{"formula": "Ti9Al2Cr3Fe8Re6", "sg": "Fm-3m", "xc": "ML-r²SCAN", "shear modulus [GPa]": 95}